Estimates for ideal, clean interfaces

Fd-3m LaNi2(100) on R-3m MoB2(01-12); ML-predicted r²SCAN+rVV10; W_sep: 3.62 J/m²
P63/mmc Lu(0001) on P4/mmm MnGa(001); ML-predicted r²SCAN+rVV10; W_sep: 3.33 J/m²
Fm-3m Au(100) on F-43m YNiSb(100); ML-predicted r²SCAN+rVV10 (remark: this method failed a lab check: work of separation); W_sep: 2.39 J/m²
Au(001) on a GeO2(110) (rutile type) substrate; ML-predicted r²SCAN+rVV10 (remark: this method failed a lab check: a work of adhesion's change between two substrates); W_sep: 0.76 J/m²
trigonal Cs2PtC2(10-10)/orthorhombic NdRhO3(001) interface; ML-predicted r²SCAN+rVV10; W_sep: 0.74 J/m²
cubic V3Ge(110)/cubic ZrOS(110) interface; ML-predicted r²SCAN+rVV10 (remark: this method failed a lab check: work of separation); W_sep: 2.68 J/m²
Fd-3m LaNi2(111) on R-3c Ni3C(01-12); ML-predicted r²SCAN+rVV10; W_sep: 3.57 J/m²
hexagonal C(0001)/cubic PbS(111) interface; ML-predicted r²SCAN+rVV10 (remark: this method failed a lab check: work of separation); W_sep: 0.28 J/m²